Y4ZnO2F14 (space group P-3m1)
functional: ML-DFT (r2SCAN)
mean atomic volume: 12.5 Å³/atom